A fitted model's guesses for known or invented materials:

* CaSc2Si3O10 (P21/m, No. 11): ML-DFT-r2SCAN vibrational Helmholtz free energy at 50 K 87.9 meV per atom
* Zn2ZrNi9 (P4/mmm, No. 123): ML-DFT-r2SCAN VLT (10 nm film) 17.8 %
* V8Ni3P16Pd12Pt (Cc, No. 9): ML-DFT-r2SCAN bulk modulus 153 GPa
* Ca3Sc15Ni6Bi3P (P63/mmc, No. 194): ML-r2SCAN+rVV10 AU 0.142
* B14H14MnSb10 (P21/c): ML-r2SCAN+rVV10 shifted to the HSE06 gap direct absorption edge (α = 10 μm⁻¹) 2.49 eV
* YSc2SiC (P4/mmm, No. 123): ML-DFT-r2SCAN TD 576 K
* GeSe(001) [Pnma]/ZnSe(110) [F-43m] interface: ML-r2SCAN+rVV10 interfacial dipole energy -0.31 eV
* W2C3 (Cm, No. 8): ML-DFT-r2SCAN Fermi velocity vF (rms) 4.26 ×10⁵ m/s